Surrogate-model predictions

With surrogate HSE06, we obtain for I on O's site next to interstitial O in monoclinic HfO2 (P21/c) (remark: shallow levels aren't counted) a +3/+1 level relative to the VBM of 1.44 eV.